Interstitial Pb in AuPb$_3$SbS$_5$ (Cm, #8) was studied in ML-HSE06 (remark: further charges may be stable), where its (0/-) charge transition level above the VBM equals 1.26 eV.
Interstitial Si in Ca5Si2N6 (C2/c) was studied in ML-r2SCAN with HSE06 band edges (remark: further charges may be stable), where its (0/-) charge transition level above the VBM equals 2.34 eV.
Ru on the S site in ordered RuTe$_{0.5}$S$_{1.5}$ (R3, #146) was studied in ML-r2SCAN+rVV10 with HSE06 band edges (remark: further charges may be stable), where its (0/-) charge transition level above the VBM equals 0.87 eV.
A Cu vacancy in Al$_3$CuAs$_2$Se$_2$ (P-4m2, #115) was studied in ML-HSE06 (remark: further charges may be stable), where its (0/-) charge transition level above the VBM equals 0.10 eV.
Within ML-HSE06, a substitutional Se atom in P (P-1, #2) (remark: further charges may be stable) is found to have a (0/-) charge transition level above the VBM of 1.79 eV.
Within ML-r2SCAN with HSE06 band edges, a B-on-C substitution in C$_{14}$H$_{10}$O$_4$ (P2/c, #13) (remark: further charges may be stable) is found to have a (0/-) charge transition level above the VBM of 1.81 eV.
Within ML-HSE06, a Mg-on-Al substitution in AlN (F-43m, #216) (remark: further charges may be stable) is found to have a (0/-) charge transition level above the VBM of 0.84 eV.
Within ML-r2SCAN+rVV10 with HSE06 band edges, a F-on-S substitution in GeS$_2$ (Fdd2, #43) (remark: further charges may be stable) is found to have a (0/-) charge transition level above the VBM of 2.12 eV.